These calculated values have been blurred a little, so none is exact

alpha-Al2O3 (R-3c), Ti substituting for Al directly beside a single F atom replacing O
functional: approximate HSE06
ε(0/-2) above the valence band maximum: 7.94 eV